Estimates for ideal, clean interfaces

At the surrogate r2SCAN+rVV10 level, Ca(111) on HfN(110) (rock salt structure) (remark: this method has passed no lab check, and failed one on pairs that react) shows a W_sep of 2.7 J m-2.

According to surrogate r2SCAN+rVV10, cubic BaMoO₃ (110)/cubic SrPd₂ (111) has a W_sep of 1.2 J m-2.

According to surrogate r2SCAN+rVV10, Pm-3m YMg(100) on Pm-3m RbCaF3(100) (remark: this method failed a lab check: work of separation) has a W_sep of 0.8 J m-2.

At the surrogate r2SCAN+rVV10 level, trigonal Si₃N₄ (101̄0)/orthorhombic CaTiO₃ (100) shows a W_sep of 2.7 J m-2.